Machine-learning estimates, not calculations

| crystal | space group | case | functional | remark | result |
|---|---|---|---|---|---|
| silicon | - | interstitial Li next to interstitial Li | ML-HSE06 | - | E_B (neutral) -0.03 eV |
| 4H-SiC | P63mc | nearest-neighbor pair of an extra, interstitial oxygen atom and a Ta_Si substitution | estimated HSE06 | shallow levels aren't counted | +1/-1 transition level relative to the CBM (downward) 1.11 eV |
| bixbyite In2O3 | Ia-3 | Ti substituting for In in the first coordination shell of the N-on-O substitution | ML-predicted HSE06 | - | fixed-charge binding energy for N_O(+4) + Ti_In(+1) → N_O–Ti_In(+5) -1.03 eV |
| HfO2 | P21/c | -5 state of substitutional Lu on the Hf sublattice diffusing with a Hf vacancy, monoclinic | ML-estimated HSE06 | - | diffusion barrier 2.91 eV |